Surrogate-model predictions

1. Pm-3m CoGa(110) on P42/mnm SnO2(110): estimated r2SCAN+rVV10 (remark: this method failed a lab check: work of separation) interface separation energy 1.27 J m-2
2. hexagonal Sr(10-11)/hexagonal BaAgP(0001): estimated r2SCAN+rVV10 (remark: this method failed a lab check: work of separation) interface separation energy 0.95 J m-2
3. orthorhombic Ir$_{2}$Si(010)/cubic GeTe(110): estimated r2SCAN+rVV10 (remark: this method failed a lab check: work of separation) interface separation energy 2.05 J m-2
4. P-3m1 Ba3MgNb2O9(01-11) on P63/mmc MoSe2(0001): estimated r2SCAN+rVV10 interface separation energy 0.5 J m-2
5. monoclinic TaAs$_{2}$(20-1)/B20 PdGa(100): estimated r2SCAN+rVV10 interface separation energy 1.84 J m-2
6. cubic ZrRu(100)/body-centered tetragonal In(101): estimated r2SCAN+rVV10 interface separation energy 3.56 J m-2
7. F-43m BAs(111)B on P-3m1 HfSe2(0001): estimated r2SCAN+rVV10 interface separation energy 0.77 J m-2
8. trigonal Ni$_{2}$In$_{3}$(10-10)/trigonal Mg$_{4}$Ta$_{2}$O$_{9}$(0001): estimated r2SCAN+rVV10 (remark: this method failed a lab check: work of separation) interface separation energy 1.06 J m-2